Estimates for ideal, clean interfaces

| Formula | Method | Remark | Ideal work of separation [J m-2] |
|---|---|---|---|
| ZrTe2(0001)/YGa2(0001) interface | estimated r2SCAN+rVV10 | - | 2.27 |
| RuAl(110) on a spinel-type ZnAl2O4(001) substrate | estimated r2SCAN+rVV10 | this method failed a lab check: a work of adhesion's change between two substrates | 1.16 |
| I4/mmm In(110) on P4/nmm LaCuOSe(100) | estimated r2SCAN+rVV10 | this method failed a lab check: work of separation | 0.68 |
| CoGe(001)/Mg(0001) interface | estimated r2SCAN+rVV10 | - | 2.28 |
| Pm-3m NbO(100) on I-42d CuInTe2(001) | estimated r2SCAN+rVV10 | this method failed a lab check: work of separation | 2.62 |
| La4Ti3O12(0001)/Na3Sb(10-10) interface | estimated r2SCAN+rVV10 | - | 1.18 |
| PtSb(10-10)/NbRu(110) interface | estimated r2SCAN+rVV10 | - | 3.01 |
| Pmmn TaNi3(001) on P-3m1 ZrS2(0001) | estimated r2SCAN+rVV10 | this method failed a lab check: work of separation | 1.52 |
| BaNbO3(110)/Li2Te(110) interface | estimated r2SCAN+rVV10 | this method failed a lab check: work of separation | 0.93 |
| HfMo2(100)/V(110) interface | estimated r2SCAN+rVV10 | - | 4.98 |
| Ir2P(110)/Co2MnGe(111) interface | estimated r2SCAN+rVV10 | - | 4.24 |
| CuS(0001)/Zr5Al3C(10-10) interface | estimated r2SCAN+rVV10 | - | 2.98 |
| tetragonal MoO2(101)/Os(0001) interface | estimated r2SCAN+rVV10 | - | 3.3 |
| Nb3Sn(100)/Rb2S(110) interface | estimated r2SCAN+rVV10 | this method failed a lab check: work of separation | 1.15 |
| PtSe2(0001)/NaNO3(0001) interface | estimated r2SCAN+rVV10 | this method failed a lab check: work of separation | 0.19 |
| Pna21 MgSiN2(100) on C2/c Nb2O5(001) | estimated r2SCAN+rVV10 | - | 1.77 |
| Co2MnGa(111)/trigonal La2O3(0001) interface | estimated r2SCAN+rVV10 | this method failed a lab check: work of separation | 2.1 |
| BaNiO3(10-10)/MgAl2O4(111) interface | estimated r2SCAN+rVV10 | - | 2.32 |
| Tm(0001)/KDyS2(0001) interface | estimated r2SCAN+rVV10 | this method failed a lab check: work of separation | 0.33 |
| ZrTe(11-20)/Ag2ZnSnS4(001) interface | estimated r2SCAN+rVV10 | this method failed a lab check: work of separation | 1.34 |
| P21/m HfTe3(001) on Pnma GeSe(100) | estimated r2SCAN+rVV10 | this method failed a lab check: work of separation | 0.37 |
| P63/mmc C(0001) on C2/m Ni3Sn4(100) | estimated r2SCAN+rVV10 | - | 0.81 |
| CuGaSe2(110)/InGaSb2(100) [zincblende (110)] interface | estimated r2SCAN+rVV10 | - | 0.48 |
| P63/mcm Hf5Si3(10-10) on Cmcm TiSi2(010) | estimated r2SCAN+rVV10 | - | 4.16 |